Estimates for ideal, clean interfaces

1. R-3c Fe2O3(0001) on R-3c TeO3(0001): surrogate r2SCAN+rVV10 work of separation W_sep 2.14 J m⁻²
2. MoO₂(10-1) (P2₁/c)/K₂Pt(110) (Fm-3m) interface: surrogate r2SCAN+rVV10 (remark: this method failed a lab check: work of separation) work of separation W_sep 0.95 J m⁻²
3. TiB(101) (Pnma)/Mo(110) (Im-3m) interface: surrogate r2SCAN+rVV10 work of separation W_sep 4.88 J m⁻²
4. Au(100) (Fm-3m)/BaMg₂Sb₂(0001) (P-3m1) interface: surrogate r2SCAN+rVV10 (remark: this method failed a lab check: work of separation) work of separation W_sep 1.53 J m⁻²
5. Ir₃Ge₇(100) (Im-3m)/Mg(0001) (P6₃/mmc) interface: surrogate r2SCAN+rVV10 work of separation W_sep 1.95 J m⁻²
6. MnGa(001) (P4/mmm)/ZnS(110) (F-43m) interface: surrogate r2SCAN+rVV10 (remark: this method failed a lab check: work of separation) work of separation W_sep 1.67 J m⁻²
7. Li(111) (Im-3m)/YTaO₄(001) (P2/c) interface: surrogate r2SCAN+rVV10 (remark: this method failed a lab check: work of separation) work of separation W_sep 1.21 J m⁻²
8. Cs₂S(100) (Pnma)/ZrS₃(001) (P2₁/m) interface: surrogate r2SCAN+rVV10 work of separation W_sep 0.4 J m⁻²
9. AuZn(110) (Pm-3m)/Zn₂SnO₄(010) (Imma) [spinel (110)] interface: surrogate r2SCAN+rVV10 (remark: this method failed a lab check: work of separation) work of separation W_sep 2.44 J m⁻²
10. Sr₂Nb₅O₉(001) (P4/mmm)/Zr(0001) (P6₃/mmc) interface: surrogate r2SCAN+rVV10 work of separation W_sep 2.47 J m⁻²
11. TaSi₂(10-10) (P6₄22)/RbO(011) (Immm) interface: surrogate r2SCAN+rVV10 (remark: this method failed a lab check: work of separation) work of separation W_sep 1.4 J m⁻²
12. TaSi₂(10−11)/Cr(110) interface: surrogate r2SCAN+rVV10 (remark: this method has passed no lab check, and failed one on pairs that react) work of separation W_sep 4.27 J m⁻²
13. VB(010) (Cmcm)/VNi₃(112) (I4/mmm) interface: surrogate r2SCAN+rVV10 work of separation W_sep 5.95 J m⁻²
14. TiH₂(101) (I4/mmm)/SrIn₂P₂(0001) (P6₃/mmc) interface: surrogate r2SCAN+rVV10 (remark: this method failed a lab check: work of separation) work of separation W_sep 1.58 J m⁻²
15. P4/nmm ZrSiS(001) on R-3m Al4C3(0001): surrogate r2SCAN+rVV10 (remark: this method failed a lab check: work of separation) work of separation W_sep 0.47 J m⁻²
16. I-43d Bi4Si3O12(100) on P63mc CdSe(11-20): surrogate r2SCAN+rVV10 work of separation W_sep 0.36 J m⁻²